ML estimates for materials that may not exist (not calculations):

Sc11Te3Ir2Se2 [I4/mmm] by ML-r²SCAN → formation energy -1.14 eV/atom
Sr15In2Sn3 intermetallic [#62] by ML-r²SCAN (remark: without LO-TO splitting) → highest phonon wavenumber at q = 0 (without LO–TO splitting) 149 1/cm
calcium magnesium mercury oxide (Ca2MgHg3O6) [#193] by ML-r²SCAN → effective hole mass 2.19 m0
M-type HoTaO4 by ML-r²SCAN → static εr 18.4
PdPGe [#64], (100) facet by ML-r²SCAN → surface energy 0.73 J/m^2
Nb2As4O11 [#1], V_O⁰ defect, at the O-rich extreme by ML-r²SCAN → formation energy 3.20 eV
bcc Ta, Ti in dilute solid solution by ML-r²SCAN → solution enthalpy referenced to the pure solute element 0.30 eV
titanium nitride (Ti8N) [#164], (02-21) facet by ML-r2SCAN+rVV10 → work function φ 3.90 eV
Zn(10-10)–single-layer SnS interface by ML-r2SCAN+rVV10 with HSE06 band edges (remark: this method failed a lab check) → n-type barrier height 0.94 eV
tetragonal KAlF4(001) with a rhombohedral RbDyS2(10-11) overlayer by ML-r2SCAN+rVV10 (remark: this method failed a lab check) → W_sep 0.28 J/m^2
cubic ZnTe(110) on a cubic AlP(100) substrate by ML-r2SCAN+rVV10 with HSE06 band edges → VBM of ZnTe relative to AlP 0.86 eV
LaInO3(001) (orthorhombic perovskite type)–CuAu(101) interface by ML-r2SCAN+rVV10 with HSE06 band edges → n-type barrier height 1.90 eV
yttrium gallium oxide (YGaO3) [#167] by ML-r2SCAN, quasi-harmonic to first order → r²SCAN orientation-averaged coefficient of linear thermal expansion at 300 K 9.0 ×10⁻⁶ K⁻¹
BaW2O2(V2O7)2 [#14], (10-2) facet, from the bulk band edges by ML-r2SCAN+U → ionisation energy 6.59 eV
Fe5Co24 intermetallic [#217], (110) facet by ML-RPBE → RPBE adsorption energy of C 1.76 eV
strontium indium nitride (Sr3InN3) [#38] by ML-r²SCAN → formation energy -0.60 eV/atom